{"formula": "Y3YbO6", "sg": "R-3", "case": "Y vacancy", "xc": "ML-r²SCAN with HSE06 band edges", "remark": "further charges may be stable", "(+/0) thermodynamic transition level above the valence band edge [eV]": 1.06}
{"formula": "TiNi5Al2", "sg": "Cmc21", "case": "(530) surface", "xc": "ML-r2SCAN", "E_surf [J/m^2]": 2.16}
{"formula": "TiRh3 on InAs(110)", "xc": "ML-r2SCAN", "interfacial energy [J/m^2]": 0.59}
{"formula": "rhombohedral ordered MgBr0.5Cl1.5", "sg": "R-3m", "case": "interstitial H atom", "xc": "ML-DD-RSH-CAM", "remark": "further charges may be stable", "(0/-) thermodynamic transition level above the valence band edge [eV]": 5.22}
{"formula": "tetragonal YSi2", "sg": "I4/mmm", "case": "(102) face", "xc": "ML-r2SCAN", "work function φ [eV]": 3.93}
{"formula": "junction between InAs and Al0.0625In0.9375P (substrate: GaSb(001))", "xc": "ML-HSE06 + spin-orbit coupling", "remark": "this method failed a lab check", "ΔEc (In0.9375Al0.0625P relative to InAs) [eV]": 0.54}
{"formula": "tetragonal YAu2Al4Si", "sg": "P4/nmm", "case": "vacancy-mediated Al self-diffusion, path: the easiest", "xc": "ML-r²SCAN on a learned potential's paths", "migration barrier Em [eV]": 0.95}
{"formula": "BaSr8As6", "sg": "R-3", "case": "(11-20) surface, from the bulk band edges", "xc": "ML-HSE06", "ionisation energy [eV]": 3.03}
{"formula": "cubic CoPdZn2", "sg": "Fm-3m", "case": "(100) face", "xc": "ML-r2SCAN", "E_surf [J/m^2]": 1.79}
{"formula": "orthorhombic Li4Ge10C3S22", "sg": "Fddd", "xc": "ML-r²SCAN and r²SCAN+rVV10", "high-frequency dielectric constant ε∞": 5.32}
{"formula": "triclinic Ca2PaTl3GeS7", "sg": "P-1", "xc": "ML-r²SCAN+rVV10", "estimated bandgap [eV]": 1.39}
{"formula": "monoclinic Co2TcNiSb2O8", "sg": "C2/c", "case": "at T = 300 K", "xc": "ML-r²SCAN+U", "lattice thermal conductivity κl in the absence of isotopic disorder [W m⁻¹ K⁻¹]": 5.1}
{"formula": "monoclinic Sr3Al2N4", "sg": "C2/c", "case": "native Al interstitial", "xc": "ML-r²SCAN with HSE06 band edges", "remark": "further charges may be stable", "(0/-) thermodynamic transition level above the valence band edge [eV]": 3.01}
{"formula": "Ba3S4I2", "sg": "C2/c", "case": "Te on I's site", "xc": "ML-r²SCAN+rVV10 with HSE06 band edges", "remark": "further charges may be stable", "(+/0) thermodynamic transition level above the valence band edge [eV]": 0.75}
{"formula": "junction between PbHfO3 and SrTi0.5Sn0.5O3 (substrate: BiInO3(001))", "xc": "an ML model of a dielectric-dependent hybrid + spin-orbit coupling", "remark": "this method failed a lab check", "ΔEc (SrSn0.5Ti0.5O3 relative to PbHfO3) [eV]": 0.31}
{"formula": "HVO3", "sg": "P21/c", "case": "(010) surface", "xc": "ML-r²SCAN+rVV10", "ionisation energy [eV]": 8.50}